These calculated values have been blurred a little, so none is exact

alpha-Al2O3 (R-3c), Ga on Al's site next to Si on Al's site / approximate HSE (remark: some electrons of Ga_Al–Si_Al(-3) may be the host's own) / transition level ε(-/3-) measured from the VBM 6.99 eV
gallium nitride, V_Ga-In_Ga associate / approximate HSE (remark: In_Ga–v_Ga can rearrange into a lower defect) / transition level ε(0/-) measured from the VBM 1.4 eV